To the reader: each result here is what a machine-learned model estimates the named functional would give, not a calculation or measurement. Some random noise has been added.

In the ML-estimated HSE06 description of the Mn interstitial bound to a dopant-vacancy complex of composition Mg4V in silicon, the sequential binding energy (energy with which the preformed neutral cluster holds one further neutral interstitial) is about 2.6 eV.
For a system consisting of In on a host lattice site placed at the Yb (fcc)-on-Si(001) interface (remark: an idealized interface), the ML-estimated r2SCAN segregation energy is -1.7 eV.
If you need the dopant segregation energy (positive if the dopant prefers the semiconductor interior to every interface site) for an interstitial Li atom at the boundary between Si(111) and a film of Lu3Si5 (remark: an idealized interface), ML-estimated r2SCAN gives about 0.06 eV.
Evaluating the binding energy (neutral pair relative to its separate neutral parts, positive if bound) for SiGe containing an interstitial Fe atom and a single vanadium interstitial as nearest neighbours with ML-estimated HSE06 gives about 1.2 eV.
With ML-estimated HSE06, the binding energy for the H-on-N substitution paired with Re occupying one Al site at nearest-neighbour distance in AlN (remark: all defects neutral) is 1.20 eV.
Evaluating the segregation energy (best interface site versus semiconductor bulk, negative values favour pile-up) for the Sb_Si substitutional defect at the interface of Si(111) with an overlayer of Ti2Ga3 (remark: an idealized interface) with ML-estimated r2SCAN gives -1.12 eV.
As for monolayer MoSe2 with the C adatom sitting right next to one Fe atom in place of a host Mo atom, the binding energy (energy released when two neutral defects form a neutral pair) with ML-estimated HSE06 comes out at 1.5 eV.
As for Sr-ended cubic perovskite-type SrVO3(001) covered first with 8.2 Mn atoms per square nanometre and then with In(101) (remark: not checked against measurements), the relaxed work of adhesion with ML-estimated r2SCAN comes out at about 0.7 J/m².
In the ML-estimated r2SCAN description of the interface between Ag(001) and rock salt-type HfC(001) containing S at a dose of 1.4e15 cm^-2 (remark: not checked against measurements), the relaxed adhesion energy (work per area to split the interface, minimized over which surface keeps the impurity) is about 0.9 J/m².
Going by ML-estimated r2SCAN+rVV10, the relaxed film-substrate work of separation for the Cu3Au(111)/VB(101) (CrB structure) interface with 7.4 F atoms per square nanometre (remark: this method has passed no lab check, and failed one on pairs that react) should be 1.0 J/m².
The predicted capture energy (drop in energy on adding one neutral interstitial to the neutral cluster) for the Mn interstitial held at a vacant site bordered by three Be in substitutional positions in Ge, using ML-estimated HSE06, is 2.17 eV.
